Al4GeO8 (C2/m), interstitial Fe by an ML model of the study of a defect (r²SCAN, against HSE06's band edges) (remark: further charges may be stable) -> defect's formation energy in mid-gap, under the growth that favours it 2.2 eV
orthorhombic copper cadmium germanium sulfide (#31), Br-on-S substitution, optimal growth conditions for forming the defect by ML-r²SCAN with HSE06 band edges (remark: further charges may be stable) -> formation energy with Fermi level in mid gap 1.1 eV
tetragonal ZnMnWO<sub>6</sub> (#102), N-on-O substitution by an ML model of the study of a defect (r²SCAN+rVV10, against HSE06's band edges) (remark: further charges may be stable) -> defect's formation energy in mid-gap, under the growth that favours it 3.7 eV
trigonal SrBe<sub>2</sub>P<sub>2</sub> (#149), interstitial P, optimal growth conditions for forming the defect by ML-r²SCAN+rVV10 with HSE06 band edges (remark: further charges may be stable) -> formation energy with Fermi level in mid gap 2.9 eV
BaTiO3 (Amm2), interstitial B by an ML model of the study of a defect (r²SCAN, against HSE06's band edges) (remark: further charges may be stable) -> defect's formation energy in mid-gap, under the growth that favours it -1.1 eV
orthorhombic MgZnSe<sub>2</sub> (#31), Li-on-Mg substitution, optimal growth conditions for forming the defect by ML-r²SCAN+rVV10 with HSE06 band edges (remark: further charges may be stable) -> formation energy with Fermi level in mid gap 0.0 eV
KSiTe2 (Fmm2), Li on K's site, in the growth that favours it most by ML-r²SCAN with HSE06 band edges (remark: further charges may be stable) -> formation energy with Fermi level in mid gap 0.3 eV
orthorhombic Cs<sub>2</sub>UO<sub>2</sub>(P<sub>2</sub>O<sub>7</sub>) (#59), Cl-on-O substitution, optimal growth conditions for forming the defect by ML-r²SCAN with HSE06 band edges (remark: further charges may be stable) -> formation energy with Fermi level in mid gap 0.7 eV
cubic Mg<sub>3</sub>ZnSe<sub>4</sub> (#215), Ag-on-Zn substitution by an ML model of the study of a defect (r²SCAN+rVV10, against HSE06's band edges, with one trapped carrier's self-interaction removed) (remark: further charges may be stable) -> defect's formation energy in mid-gap, under the growth that favours it 0.5 eV
orthorhombic Sr<sub>3</sub>TaP<sub>3</sub>O (#62), antisite Ta on the Sr sublattice, optimal growth conditions for forming the defect by ML-r²SCAN with HSE06 band edges (remark: further charges may be stable) -> formation energy with Fermi level in mid gap 3.0 eV
rhombohedral TeSe<sub>2</sub> (#166), As-on-Te substitution, optimal growth conditions for forming the defect by ML-r²SCAN+rVV10 with HSE06 band edges (remark: further charges may be stable) -> formation energy with Fermi level in mid gap 0.2 eV
hexagonal InAlO<sub>3</sub> (#194), H interstitial defect by an ML model of the study of a defect (r²SCAN, against HSE06's band edges) (remark: further charges may be stable) -> defect's formation energy in mid-gap, under the growth that favours it 0.7 eV
trigonal Sr<sub>3</sub>Ga<sub>3</sub>SbSi<sub>2</sub>O<sub>14</sub> (#150), P interstitial defect by an ML model of the study of a defect (r²SCAN, against HSE06's band edges) (remark: further charges may be stable) -> defect's formation energy in mid-gap, under the growth that favours it 4.7 eV
tetragonal ErBi<sub>2</sub>O<sub>4</sub>F (#123), Mg-on-Er substitution, optimal growth conditions for forming the defect by ML-r²SCAN with HSE06 band edges (remark: further charges may be stable) -> formation energy with Fermi level in mid gap 1.4 eV
Cu2In2SeS3 (C2), interstitial H by an ML model of the study of a defect (r²SCAN, against HSE06's band edges) (remark: further charges may be stable) -> defect's formation energy in mid-gap, under the growth that favours it 1.4 eV
trigonal Ba<sub>4</sub>Cr<sub>2</sub>NbS<sub>9</sub> (#150), Nb vacancy defect, optimal growth conditions for forming the defect by ML-r²SCAN+rVV10 with HSE06 band edges (remark: further charges may be stable) -> formation energy with Fermi level in mid gap 1.0 eV
rhombohedral HgCdTeSe (#160), Li-on-Cd substitution, optimal growth conditions for forming the defect by ML-r²SCAN+rVV10 with HSE06 band edges (remark: further charges may be stable) -> formation energy with Fermi level in mid gap 0.3 eV
cubic K<sub>4</sub>ZnGa<sub>12</sub>P<sub>10</sub> (#217), Zn vacancy defect, optimal growth conditions for forming the defect by ML-r²SCAN with HSE06 band edges (remark: further charges may be stable) -> formation energy with Fermi level in mid gap 0.3 eV
rock-salt aluminum nitride, Fe-on-Al substitution, optimal growth conditions for forming the defect by ML-r²SCAN with HSE06 band edges (remark: further charges may be stable) -> formation energy with Fermi level in mid gap 1.0 eV
rhombohedral Ba<sub>7</sub>Zr(BO<sub>3</sub>)<sub>6</sub> (#148), Ho-on-Ba substitution, optimal growth conditions for forming the defect by ML-r²SCAN with HSE06 band edges (remark: further charges may be stable) -> formation energy with Fermi level in mid gap -0.5 eV
CdMg4Te4S (Imm2), Al on Mg's site, in the growth that favours it most by ML-r²SCAN+rVV10 with HSE06 band edges (remark: further charges may be stable) -> formation energy with Fermi level in mid gap 0.0 eV
orthorhombic yttrium oxytungstate (#19), F-on-O substitution, optimal growth conditions for forming the defect by ML-r²SCAN with HSE06 band edges (remark: further charges may be stable) -> formation energy with Fermi level in mid gap -0.7 eV
LaB2O4Br (P-1), Se on Br's site, in the growth that favours it most by ML-r²SCAN with HSE06 band edges (remark: further charges may be stable) -> formation energy with Fermi level in mid gap 0.9 eV
PdSi64 (P-43m), interstitial Mn by an ML model of the study of a defect (r²SCAN, against HSE06's band edges) (remark: further charges may be stable) -> defect's formation energy in mid-gap, under the growth that favours it 1.9 eV
monoclinic hexaindium heptasulfide (#11), F-on-S substitution, optimal growth conditions for forming the defect by ML-r²SCAN with HSE06 band edges (remark: further charges may be stable) -> formation energy with Fermi level in mid gap 0.6 eV
monoclinic arsenic(II) sulfide (#14), Li interstitial defect by an ML model of the study of a defect (r²SCAN+rVV10, against HSE06's band edges) (remark: further charges may be stable) -> defect's formation energy in mid-gap, under the growth that favours it 0.9 eV
tetragonal Cu<sub>2</sub>GaAlS<sub>4</sub> (#121), Y-on-Cu substitution by an ML model of the study of a defect (r²SCAN, against HSE06's band edges) (remark: further charges may be stable) -> defect's formation energy in mid-gap, under the growth that favours it 3.2 eV
monoclinic Li<sub>5</sub>GaS<sub>4</sub> (#11), interstitial Li, optimal growth conditions for forming the defect by ML-r²SCAN+rVV10 with HSE06 band edges (remark: further charges may be stable) -> formation energy with Fermi level in mid gap 0.5 eV
Ba8Al10O5(BO3)12 (P-1), Ag on Ba's site, in the growth that favours it most by ML-r²SCAN with HSE06 band edges (remark: further charges may be stable) -> formation energy with Fermi level in mid gap 0.8 eV
monoclinic TlAsGeS<sub>3</sub> (#11), antisite S on the Ge sublattice, optimal growth conditions for forming the defect by ML-r²SCAN with HSE06 band edges (remark: further charges may be stable) -> formation energy with Fermi level in mid gap 1.1 eV
tetragonal CaCo<sub>2</sub>O<sub>4</sub> (#91), O vacancy defect, optimal growth conditions for forming the defect by ML-r²SCAN with HSE06 band edges (remark: further charges may be stable) -> formation energy with Fermi level in mid gap 1.2 eV
ZnGa2SiP4 (I-42m), La on Ga's site, in the growth that favours it most by ML-r²SCAN+rVV10 with HSE06 band edges (remark: further charges may be stable) -> formation energy with Fermi level in mid gap 2.8 eV